Estimated by a model fitted to DFT

With ML-HSE06, we obtain for the Cd_Zr-Sc_Zr complex in m-ZrO2 a binding energy with the Fermi level at the host's own trapped hole's level of 0.57 eV.